These calculated values have been blurred a little, so none is exact.

The value we adopt for the approximate HSE06 ε(+1/-1) − Ev of P on Si's site in ZrSiO4 (I41/amd) is 5.9 eV.
Question: For Si-site As complexed with Si-site Hf in quartz (silicon(IV) oxide) (No. 154) (remark: As_Si–Hf_Si(-1) has rearranged away from the named sites; the host may rearrange around As_Si–Hf_Si(-1)), what is the ε(+1/-1) − Ev in approximate PBE0? Answer: about 3.84 eV.
System: the junction between Al0.75Ga0.25Sb and Zn0.9375Mg0.0625Se0.1875Te0.8125 on a (110) GaSb substrate (remark: this method failed a lab check: barrier for electrons); functional: approximate HSE06 with spin–orbit coupling; CBO (Zn0.9375Mg0.0625Se0.1875Te0.8125 − Al0.75Ga0.25Sb): -0.4 eV.
For the CBO (AlInAs2 − GeTe) for tetragonal AlInAs2 (001) [zincblende (100)] on a rhombohedral GeTe (11-20) substrate, the approximate r2SCAN+rVV10 with HSE06 band edges value is about -0.45 eV.
Entry for Hf-site Sr complexed with a F interstitial defect in monoclinic hafnium(IV) oxide (remark: Sr_Hf–F_i(-1) can rearrange into a lower defect; the host may rearrange around Sr_Hf–F_i(-1); Sr_Hf–F_i can rearrange into a lower defect): approximate HSE06 ε(-1/-3) − Ev = about 2.45 eV.
Based on approximate HSE06 with spin–orbit coupling, the CBO (Cd0.375Mg0.625Se0.5Te0.5 − Zn0.625Cd0.375Te) for the junction between Zn0.625Cd0.375Te and Cd0.375Mg0.625Se0.5Te0.5 on a (001) Zn0.5625Mg0.4375Te substrate is estimated at about 0.15 eV.
As for a PtSe2/arsenene van der Waals heterostructure, the CBO (PtSe2 − arsenene) with approximate r2SCAN+rVV10 with HSE06 band edges comes out at about -0.71 eV.
For Fe in place of Ga or In at the interface of In0.5Ga0.5As on InP(001) (1.43×10¹⁴ per cm²), the approximate r²SCAN segregation energy from bulk In0.5Ga0.5As is -0.05 eV.
For a MgAl2S4/MoSe2 van der Waals heterostructure (remark: this method failed a lab check: barrier for holes), the VBO (MoSe2 − MgAl2S4) expected from approximate r2SCAN+rVV10 with HSE06 band edges is -0.02 eV.
Density functional theory with approximate HSE06 puts the binding energy (Fermi level in the middle of the gap, positive if bound) for C on O's site next to Ti on Ga's site in beta-Ga2O3 (C2/m) at -0.5 eV.
Checked the approximate HSE06 segregation energy from bulk Si0.5Ge0.5 for Pb substituting for Ge or Si at the Si0.5Ge0.5/Si(110) heterointerface (1.19 x 10^14 cm^-2) (remark: the alloy is an ordered stand-in) and got about 0.0 eV.
The table lists the approximate r²SCAN energy barrier for three-dimensional migration for Ni migration by the interstitial mechanism in ZnTe (F-43m, zinc-blende, charge 0) as 0.65 eV.
Estimated work of separation for P63/mmc WS2(0001) on F-43m AlAs(110) (approximate r2SCAN+rVV10): 0.11 J/m2.
If approximate HSE06 is used for a substitutional Bi dopant complexed with a substitutional Pt dopant in diamond cubic elemental silicon (No. 227), the resulting binding energy (neutral pair from neutral constituents, positive if bound) is 0.41 eV.
